| crystal | space group | case | theory | heat-capacity-weighted mean anharmonic linewidth relative to frequency (%) |
|---|---|---|---|---|
| MgZn2O3 | P-3m1 | at 300 K | ML-r2SCAN meta-GGA | 3.15 |
| ZnBi2S4O16 | No. 2 | at 300 kelvin | ML-r2SCAN meta-GGA | 5.50 |
| V2NiO4 | No. 12 | at 300 kelvin | ML-r2SCAN meta-GGA | 1.41 |
| CoWTeO6 | No. 163 | at 300 kelvin | ML-r2SCAN+U | 2.96 |
| Mg2NiPtO6 | R3 | at 300 K | ML-r2SCAN+U | 1.17 |
| P3H | No. 62 | at 300 kelvin | ML-r2SCAN meta-GGA | 2.16 |
| NaRa4Sb3O12 | Im-3m | at 300 K | ML-r2SCAN meta-GGA | 2.73 |
| ScSbO4 | No. 14 | at 300 kelvin | ML-r2SCAN meta-GGA | 0.97 |
| CdF2·H2O | No. 4 | at 300 kelvin | ML-r2SCAN+rVV10 | 5.95 |
| Cd4TeSe3 | No. 160 | at 300 kelvin | ML-r2SCAN+rVV10 | 2.79 |
| SrMg3(V2O7)2 | No. 14 | at 300 kelvin | ML-r2SCAN meta-GGA | 1.97 |
| ThTe2 | Cc | at 300 K | ML-r2SCAN+rVV10 | 1.69 |
| ScCuMgSe3 | No. 11 | at 300 kelvin | ML-r2SCAN meta-GGA | 4.82 |
| Bi4FeAl3O12 | No. 161 | at 300 kelvin | ML-r2SCAN+U | 3.90 |
| LaInO2(CN2) | No. 156 | at 300 kelvin | ML-r2SCAN meta-GGA | 4.16 |
| Cs4Ba3Tl2P12O36 | No. 1 | at 300 kelvin | ML-r2SCAN+U | 6.01 |